Read every value below as a machine-learned estimate of what the stated method would give, not as a calculation or measurement. Some random noise has been added.

Q: What is the ML-predicted r2SCAN segregation energy (energy change on moving the dopant from inside the semiconductor to its most stable interface site) for a single Li interstitial sitting between the SrSi film and the Ge(001) surface (remark: an idealized interface)? A: -0.4 eV.
Applied to one Mn atom in an interstitial position at the buried interface of Er-covered SiGe(001) (remark: an idealized interface), ML-predicted r2SCAN gives the bulk-to-interface transfer energy (dopant energy at the best interface site minus that in the semiconductor) as -1.82 eV.
System: one Pt atom in an interstitial position at the boundary between Ge(111) and a film of Ni3Ge (remark: an idealized interface); functional: ML-predicted r2SCAN; segregation energy (negative when the best interface site is more stable than a site inside the semiconductor): -1.2 eV.
Turning to a substitutional Be atom at the interface that Si(001) forms with WGe2 (remark: an idealized interface), the ML-predicted r2SCAN interface segregation energy amounts to about -1.5 eV.
For a system consisting of an interstitial H atom at the interface of Nb3Sn on Si(001) (remark: an idealized interface), the ML-predicted r2SCAN segregation energy (dopant energy at the best interface site minus that inside the semiconductor) is -1.04 eV.
The ML-predicted r2SCAN segregation energy per atom (most stable interface position minus a position inside the semiconductor) for Zn on the Si sublattice at the TiB2/Si(111) interface (remark: an idealized interface) is -1.9 eV.
The ML-predicted r2SCAN value of the minimum segregation energy (interface minus semiconductor interior, at the most favourable site) for substitutional Ga on the Si site located at the Si(111)/LaIr5 boundary (remark: an idealized interface) is about -1.01 eV.
When an interstitial Zr atom at the interface of Si(111) with an overlayer of BaGe (relaxed from COD 2311050) (remark: an idealized interface) is treated with ML-predicted r2SCAN, the segregation energy (final minus initial energy as the dopant leaves the semiconductor interior for the best interface site) is -0.71 eV.
Q: What is the ML-predicted r2SCAN segregation energy (final minus initial energy as the dopant leaves the semiconductor interior for the best interface site) for one Zn atom in an interstitial position in the interfacial region of Hf3Si2/Si(001) (remark: an idealized interface)? A: -1.29 eV.
As for the Al_Si substitutional defect located at the Si(111)/Y3Ge5 boundary (remark: an idealized interface), the interfacial segregation energy (energy at the preferred interface site, taking the semiconductor interior as zero) with ML-predicted r2SCAN comes out at -0.76 eV.
As for Pt2Ge on Ge(111) with the vanadium interstitial at the interface (remark: an idealized interface), the segregation energy (negative when the best interface site is more stable than a site inside the semiconductor) with ML-predicted r2SCAN comes out at -2.9 eV.
Modelling an extra Ti atom between lattice sites at the interface that Si(110) forms with Ca (fcc) (remark: an idealized interface) with ML-predicted r2SCAN, one finds that the bulk-to-interface segregation energy is -0.8 eV.
